MnFeZnGa [I-4m2], (112) surface by ML-DFT-r2SCAN -> work function 4.55 eV
Mo3AlLiO8 [P3m1, no. 156] by ML-r2SCAN+U and HSE06 -> static dielectric constant 11.8